# Surrogate-model predictions for known or invented materials (not calculations)

Pd in an hcp Co matrix (T = 600 K)
functional: ML-r2SCAN
free energy of grain boundary segregation: -0.26 eV